## GaCaBaF7 (P2/c, no. 13), (001) face, from the bulk band edges
ML-r2SCAN+U results
valence band maximum below the vacuum level: 7.8 eV